Properties predicted by machine learning for known or invented materials (not simulated directly):

When NiZn2B2P2O11 in P-1 is calculated with ML-HSE06 hybrid DFT, the high-frequency dielectric constant is 3.1.

When amorphous Ge15Sb14Te21Se50 is calculated with ML-r2SCAN with HSE06's shift (remark: a learned potential made the glass; this method failed a lab check), the estimated Tauc-plot optical bandgap is 1.2 eV.

We ran ML-HSE06 hybrid DFT on calcium molybdate (CaMoO4) in P-1 and found that its high-frequency dielectric constant is 3.2.

When amorphous (Sc2O3)0.77(La2O3)0.23 is calculated with ML-r2SCAN meta-GGA (remark: a learned potential made the glass), the εs is 22.